- Im-3m Mo(110) on Fm-3m Al(110): ML-r²SCAN+rVV10 (remark: this method failed a lab check) work of separation 3.96 J/m²